These calculated values have been blurred a little, so none is exact

Compound & Case & Theory & Result \\
\hline
α-alumina & substitutional titanium impurity at the aluminum site next to a substitutional yttrium impurity at the aluminum site & approximate HSE & binding energy (positive if they attract) (Ti_Al(+1) + Y_Al(0) → Ti_Al–Y_Al(+1)) 0.01 eV \\
indium phosphide (InP) & substitutional carbon impurity at the phosphorus site next to a substitutional silicon impurity at the indium site & approximate HSE & binding energy (positive if they attract) (between neutral defects) 1.85 eV \\